These notes report only estimates from a machine-learned model of what the named methods would give, not calculations or measurements. Some random noise has been added.

Our ML-estimated HSE06 estimate of the neutral complex binding energy for the nearest-neighbour pair of a single Bi atom replacing W and N occupying one Se site in monolayer WSe2 is 0.9 eV.
In ML-estimated r2SCAN, the relaxed interfacial work of separation associated with the Ag(111)/B-ended aluminium diboride-type HfB2(0001) boundary decorated with Cl at a dose of 5.0e14 cm^-2 (remark: not checked against measurements) is 0.62 J/m².
Property: binding energy (drop in energy from two distant neutral defects to one neutral pair); system: Ru occupying one Ge site immediately neighbouring Au substituting for Si in SiGe, ordered as zinc blende (the real alloy is random); ML-estimated HSE06 value: 0.9 eV.
Using ML-estimated r2SCAN, we find that the interface segregation energy (lowest-energy interface site minus semiconductor bulk site) for an extra Au atom between lattice sites at the interface of Cr (bcc) on Si(111) (remark: an idealized interface) is -2.49 eV.
In the case of the first-neighbour pair formed by one Li atom in an interstitial position and an extra O atom between lattice sites in zinc-blende GaAs, the pair binding energy (neutral charge states, negative if unbound) from ML-estimated HSE06 is about 1.24 eV.
The value we adopt for the ML-estimated r2SCAN bulk-to-interface segregation energy of an extra Au atom between lattice sites at the interface of Eu on Ge(001) (remark: an idealized interface) is about -3.1 eV.
In this work, the pair dissociation energy (energy needed to split the neutral pair into isolated neutral defects) for the 1NN complex of the Zr_Sn substitutional defect with W at an interstitial site in litharge-type SnO at the ML-estimated HSE06 level is -0.7 eV.
The entry for B substituting for Si at the interface between Zr2Ag and Si(001) (remark: an idealized interface) records the ML-estimated r2SCAN minimum segregation energy (interface minus semiconductor interior, at the most favourable site) as -0.9 eV.
We consider the O interstitial at the Ta2AlC (MAX phase)/Si(001) interface (remark: an idealized interface), for which the ML-estimated r2SCAN best-site segregation energy (interface minus semiconductor interior) is -0.2 eV.
Here the pair binding energy (neutral charge states, negative if unbound) for SnO2 with the Cu_i defect sitting right next to substitutional La on the Sn site is given by ML-estimated HSE06 as 3.2 eV.
System: the Zn_i defect at the junction of IrSn (relaxed from COD 1522618) and Si(001) (remark: an idealized interface); functional: ML-estimated r2SCAN; segregation energy (negative when the best interface site is more stable than a site inside the semiconductor): -2.1 eV.
Q: What is the ML-estimated HSE06 binding energy (separated minus paired, all defects neutral) for an interstitial Sc atom paired with one Na atom in place of a host Y atom at nearest-neighbour distance in Y2O3? A: 8.2 eV.
Here the segregation energy per atom (most stable interface position minus a position inside the semiconductor) for the CoSi/Si(111) heterointerface hosting a single Ga atom replacing Si (remark: an idealized interface) is given by ML-estimated r2SCAN as -1.26 eV.
ML-estimated HSE06 total association energy (energy released when the vacancy and all dopants come together, all species neutral) for a vacancy with one C and two Al on neighbouring lattice sites in Ge: about 1.1 eV.
For an interstitial Pt atom and a single Bi atom replacing N on neighbouring sites in BN (P63/mmc), the binding energy (cost of moving the two defects far apart, all species neutral) at the ML-estimated HSE06 level of theory is about 2.40 eV.
Modelling the In(101)/Sr-ended cubic perovskite-type SrVO3(001) stack with 9.6e14 B atoms per square centimetre between the layers (remark: this method has passed no lab check, and failed one on pairs that react) with ML-estimated r2SCAN+rVV10, one finds that the film-substrate work of separation (including relaxation, with the impurity remaining on the surface where it is more stable) is 1.34 J/m2.
The dopant segregation energy (best interface site relative to the semiconductor interior, negative if the interface is preferred) for a single Au interstitial at an interface site in the Cu/Ge(110) stack (remark: an idealized interface), according to ML-estimated r2SCAN, is -2.5 eV.
